These calculated values have been blurred a little, so none is exact.

Within the approximate HSE06 approximation, the metastable Ec − ε(2−/3−) for Si on Hf's site next to Sr on Hf's site in monoclinic HfO2 (P21/c) takes the value -0.07 eV.
The table lists the approximate HSE06 metastable Ec − ε(+/0) for P on Si's site next to a vacancy of Hf in HfSiO4 (I41/amd) (remark: the host may rearrange around P_Si–v_Hf(+1); P_Si–v_Hf can rearrange into a lower defect) as about 5.7 eV.
Here the metastable Ec − ε(0/−) for the (Au_Si + Si_i) complex in diamond cubic silicon (Fd-3m, No. 227) (remark: Au_Si–Si_i(0) has rearranged away from the named sites) is given by approximate HSE06 as 0.87 eV.
With exchange and correlation described by approximate HSE06, the metastable Ec − ε(4+/3+) for the (Ca_Zr + N_O) complex in monoclinic zirconium oxide is about 5.08 eV.
As for the (Ge_La + Ge_La) complex in hexagonal lanthanum(III) oxide, the metastable Ec − ε(+/0) with approximate HSE06 comes out at 2.66 eV.
We consider the (Ga_Al + Ge_Al) complex in alpha-aluminium oxide (R-3c, No. 167), for which the approximate HSE06 metastable Ec − ε(+/0) is 2.54 eV.
[approximate HSE06] The metastable Ec − ε(2−/3−) for F on O's site next to interstitial O in HfO2 (Pca21) (remark: the host may rearrange around F_O–O_i(-3)) is about 0.8 eV.
